## SrFr2Rb4P4 [Immm]
ML-r2SCAN results
mh*: 1.37 m₀

## Al2Mg2C2S [R-3m]
ML-r2SCAN+rVV10 results
mh*: 0.98 m₀

## matlockite-type NdOCl, chlorine-site sulfur (S_Cl)
ML-r2SCAN with HSE06 band edges results
remark: further charges may be stable; 4f levels left out
donor level (+1/0) above Ev: 1.81 eV

## CrNaSi2O6 [P21/c]
ML-r2SCAN+U results
mh*: 9.8 m₀

## La0.5Bi0.5Al0.75Sc0.25O3/NaSbO3 on La0.5Y0.5AlO3(001)
an ML model of a dielectric-dependent hybrid with spin–orbit coupling results
remark: this method failed a lab check
hole barrier from the first layer into the second layer: 1.45 eV

## film of hexagonal Ru(0001) on monoclinic Ga2Se3(010)
ML-r2SCAN+rVV10 with HSE06 band edges results
remark: this method failed a lab check
Ec − EF at the interface: 0.68 eV

## Zn [Fm-3m], dilute Mo solute
ML-r2SCAN results
solution enthalpy referenced to the pure solute element: 1.16 eV

## film of B2 LiTl(110) on cubic BaZrO3(100)
ML-r2SCAN+rVV10 with HSE06 band edges results
remark: this method failed a lab check
Ec − EF at the interface: 0.62 eV

## orthorhombic BaPdS2(010)/α-CaF2(111)
ML-r2SCAN+rVV10 with HSE06 band edges results
hole barrier from the film into the substrate: 5.33 eV

## Sr5P3O12Br [Pmc21]
ML-r2SCAN results
E_form: -3.12 eV/atom

## glassy 57.1SiO2–18.6Ta2O5–13.6La2O3–10.7P2O5 (mol%)
ML-r2SCAN+rVV10 results
remark: a learned potential made the glass
Young's modulus: 65 GPa

## trigonal SrGeTeO6(0001) on a hexagonal Sc2O2S(0001) substrate
ML-r2SCAN+rVV10 results
remark: this method failed a lab check
work of interfacial separation: 0.36 J m-2

## VAgP2Se6 [P1]
ML-r2SCAN+rVV10 results
directionally averaged lattice thermal conductivity κl at room temperature for a monoisotopic composition (Peierls–Boltzmann equation, r2SCAN): 1.14 W m-1 K-1

## SnGaNi [F-43m]
ML-r2SCAN+rVV10 results
shear modulus: 47.6 GPa

## La3Ta on amorphous HfSiO4
ML-r2SCAN results
remark: a learned potential made the glass
unrelaxed work of separation: 2.70 J m-2

## AlNaK2As2 [Ibam]
ML-r2SCAN results
E_form: -0.74 eV/atom